compound  space group  theory  result
monoclinic Ca2Pd3O8  C2/m, no. 12  ML-r2SCAN meta-GGA  ε∞ (r2SCAN) 6.35
Pb2Pd3O8  C2/m  ML-HSE06 hybrid DFT  high-frequency dielectric constant ε∞ 7.35
KInSe2Cl2  P4/nbm  ML-r2SCAN meta-GGA  ε∞ (r2SCAN) 4.01
Ba2InO4  P-1  ML-r²SCAN0  high-frequency dielectric constant ε∞ 3.41
tetragonal FrAlS2  I4/mcm, no. 140  ML-HSE06 hybrid DFT  high-frequency dielectric constant ε∞ 3.79
trigonal MgAl2F8  P321, no. 150  ML-HSE06 hybrid DFT  high-frequency dielectric constant ε∞ 1.89
NaCaSb  P4/nmm  ML-HSE06 hybrid DFT  high-frequency dielectric constant ε∞ 7.19
cubic Zn13Si3SO18  Fd-3m, no. 227  ML-r2SCAN meta-GGA  ε∞ (r2SCAN) 4.03
monoclinic Nd3Si2S8Br  C2/c, no. 15  ML-HSE06 hybrid DFT  high-frequency dielectric constant ε∞ 5.48
hexagonal Ra3MgCa2S6  P63/mmc, no. 194  ML-r²SCAN and r²SCAN+rVV10  high-frequency dielectric constant ε∞ 4.72
orthorhombic MnAsH  Pna21, no. 33  ML-r2SCAN meta-GGA  ε∞ (r2SCAN) 13.3
orthorhombic YMg2O2(PO4)  Pnma, no. 62  ML-r2SCAN meta-GGA  high-frequency dielectric constant ε∞ 2.95